Calculated results with some random noise added

| formula | symmetry | system | theory | remark | result |
|---|---|---|---|---|---|
| monoclinic HfO2 | P21/c | Mg on Hf's site next to Si on Hf's site | approximate HSE06 | - | E_bind (isolated defects minus complex) for Fermi energy at mid-gap 0.8 eV |
| 3C-SiC | F-43m | vacancy of C next to interstitial H | approximate HSE06 | - | E_bind (isolated defects minus complex) for (V_C-Hᵢ)• formed from V_C•• + Hᵢ′ 2.74 eV |
| wurtzite GaN | P63mc | B on Ga's site next to a vacancy of Ga | approximate HSE06 | B_Ga–v_Ga(+2) can rearrange into a lower defect; the host may rearrange around B_Ga–v_Ga(+2); B_Ga–v_Ga can rearrange into a lower defect | E_bind (isolated defects minus complex) for (B_Ga-V_Ga)•• formed from B_Ga• + V_Ga• 0.37 eV |
| diamond cubic Si | Fd-3m | In on Si's site next to Sn on Si's site | approximate HSE06 | - | E_bind (isolated defects minus complex) for (In_Si-Sn_Si)′ formed from In_Si′ + Sn_Si× 0.28 eV |